Machine-learning estimates, not calculations

MnTe(10-12) [P6_3/mmc] on top of CaMg2Bi2(0001) [P-3m1]; ML-estimated r²SCAN+rVV10; ideal work of separation: 0.66 J m-2